Estimates, from a fitted model

ML-estimated refractive index:
RbBe₂BO₃Br₂: 1.58
Mg3Sc3Nb2Ga5O20: 2.00
Ag₂CoSe₂O₆ (Pbca): 2.02
MgH₇C₃NO₆: 1.53
ZrSc₆O₁₁: 2.10
Y2MgH12S2O14: 1.58
Rb₁₂CuN₂Cl₄O₂: 1.73
Ce₀.₅Pr₀.₅Se₁.₈₇₅: 3.68